Surrogate-model predictions

Substitutional calcium on the hafnium sublattice paired with a manganese interstitial in baddeleyite-type HfO2 was studied in ML-estimated HSE06 (remark: shallow levels aren't counted), where its transition level above valence band (0/-1) equals 3.3 eV.

The first-neighbour pair formed by the Al monovacancy and C substituting for O in alpha-Al2O3 (R-3c) was studied in ML-predicted HSE06, where its complex binding energy for total charge -1 equals 4.04 eV.

Within ML-predicted HSE06, N on Si's site next to Sb on Si's site in 3C-SiC (F-43m) is found to have an energy released by the reaction N_Si(+1) + Sb_Si(+1) → N_Si–Sb_Si(+2) of -0.25 eV.

Within ML-estimated HSE06, Be at an interstitial site immediately neighbouring a single H interstitial in wurtzite GaN is found to have a defect-pair binding energy for Be_i(+2) + H_i(-1) → Be_i–H_i(+1) of 2.06 eV.

Within surrogate HSE06, interstitially diffusing O [-2] in diamond is found to have a hopping barrier for long-range diffusion of 4.3 eV.

Within ML-estimated HSE06, an interstitial Fe atom as a nearest neighbour of the N_Si substitutional defect in Si-I is found to have an association energy for N_Si(0) + Fe_i(0) → N_Si–Fe_i(0) of 1.31 eV.

The Li-on-Al substitution and In substituting for Al side by side in w-AlN was studied in ML-predicted HSE06 (remark: shallow levels aren't counted), where its transition level above valence band (0/-1) equals 1.13 eV.

Within ML-estimated HSE06, a single C atom replacing Zr and substitutional Zn on the Zr site on neighbouring sites in m-ZrO2 (remark: shallow levels aren't counted) is found to have a ε(0/-1) above the valence band maximum of 1.44 eV.

Within estimated HSE06, a complex of Mg replacing a Zn atom and a Cl interstitial in zinc-blende ZnS (F-43m) (remark: shallow levels aren't counted) is found to have a ε(0/-1) − E_V of 1.09 eV.

Zn migration by the interstitial mechanism in AlAs (F-43m) (zinc-blende, charge 0) was studied in surrogate HSE06, where its migration energy equals 0.88 eV.

Within ML-HSE06, the Lu_Hf substitutional defect in the first coordination shell of a single Be atom replacing Zr in HfZrO4 (Pc) (an ordered alloy) (remark: shallow levels aren't counted) is found to have a location of ε(0/-1) above the valence band edge of 1.07 eV.

The C_Ga-Fe_Ga pair in β-Ga2O3 was studied in ML-predicted HSE06 (remark: shallow levels aren't counted), where its transition level above valence band (+2/+1) equals 0.7 eV.